crystal	functional	remark	Young's modulus (Y) [GPa]
amorphous Mo67Si18Y15 oxynitride with 30% N	ML-r2SCAN+rVV10	a learned potential made the glass	103
Hf39Fe39B22 glass (at.%)	ML-r2SCAN meta-GGA	a learned potential made the glass; the modulus is about 15% above a fully relaxed glass's	136
Zr0.38Si0.28Hf0.23Y0.11O1.27N0.45 glass	ML-r2SCAN+rVV10	a learned potential made the glass	132
amorphous Hf53Cu24Al23 oxynitride with 17% N	ML-r2SCAN+rVV10	a learned potential made the glass	141
SrO–TiO2 glass (90 mol% SrO, 10 mol% TiO2)	ML-r2SCAN+rVV10	a learned potential made the glass	53
Ge33As21Se19S27 glass (at.%)	ML-r2SCAN+rVV10	a learned potential made the glass	26.9
WO3–SiO2–La2O3 glass (77.9 mol% WO3, 16.8 mol% SiO2, 5.3 mol% La2O3)	ML-r2SCAN+rVV10	a learned potential made the glass	38.5
Ge60S20P20 glass	ML-r2SCAN+rVV10	a learned potential made the glass	61
Sn61Mg29Ag10 glass (at.%)	ML-r2SCAN+rVV10	a learned potential made the glass	44.9
ZnO–B2O3–GeO2–Ga2O3 glass (64 mol% ZnO, 10.5 mol% B2O3, 19.8 mol% GeO2, 5.8 mol% Ga2O3)	ML-r2SCAN+rVV10	a learned potential made the glass	81
B2O3-Al2O3-In2O3 glass (molar ratio 49:47:4)	ML-r2SCAN+rVV10	a learned potential made the glass	90
As4Sb48Te11Se37 glass (at.%)	ML-r2SCAN+rVV10	a learned potential made the glass	22.0
Bi2O3-Ga2O3 glass (molar ratio 65:35)	ML-r2SCAN+rVV10	a learned potential made the glass	51.5
amorphous Fe48Cu17B16W19	ML-r2SCAN meta-GGA	a learned potential made the glass; the modulus is about 15% above a fully relaxed glass's	163
SiO2–La2O3–SrO glass (72.5 mol% SiO2, 9.9 mol% La2O3, 17.6 mol% SrO)	ML-r2SCAN+rVV10	a learned potential made the glass	67
Ta2O5–TiO2–GeO2–La2O3 glass (32.4 mol% Ta2O5, 48.6 mol% TiO2, 16.2 mol% GeO2, 2.7 mol% La2O3)	ML-r2SCAN+rVV10	a learned potential made the glass	93
WO3–SnO2 glass (66 mol% WO3, 34 mol% SnO2)	ML-r2SCAN+rVV10	a learned potential made the glass	50.5
P30Te5S65 glass (at.%)	ML-r2SCAN+rVV10	a learned potential made the glass	12.9
Ta2O5–B2O3–K2O glass (71 mol% Ta2O5, 24 mol% B2O3, 5 mol% K2O)	ML-r2SCAN+rVV10	a learned potential made the glass	77
amorphous Al78Hf22 oxynitride with 18% N	ML-r2SCAN+rVV10	a learned potential made the glass	167
amorphous Si70Lu30 oxide	ML-r2SCAN+rVV10	a learned potential made the glass	76
amorphous Si22Ge78	ML-r2SCAN+rVV10	a learned potential made the glass	87
amorphous Si88Al12 oxynitride with 36% N	ML-r2SCAN+rVV10	a learned potential made the glass	137
amorphous In74Co26 oxide	ML-r2SCAN+rVV10	a learned potential made the glass	106